Machine-learning estimates for materials that may not exist (not simulated directly)

| Compound | Space group | Method | CBM effective mass [m0] |
|---|---|---|---|
| C16H14O6 | #32 | ML-r2SCAN meta-GGA | 5.6 |